Surrogate-model predictions

At the surrogate r²SCAN+rVV10 level, Fm3̄m Rh(100) on top of Ia3̄ Sc₂O₃(100) (remark: this method failed a lab check: work of separation) shows a work of separation (WoS) of 1.7 J/m2.
At the surrogate r²SCAN+rVV10 level, F4̄3m SiC(100) on top of P4₂/mnm MgF₂(100) shows a work of separation (WoS) of 0.64 J/m2.
According to surrogate r²SCAN+rVV10, Pnma AlO₂H(100) on top of F4̄3m InP(100) has a work of separation (WoS) of 0.53 J/m2.
At the surrogate r²SCAN+rVV10 level, P4₂/mnm MoO₂(001) on top of P6̄2m Pd₂Ge(101̄0) shows a work of separation (WoS) of 1.7 J/m2.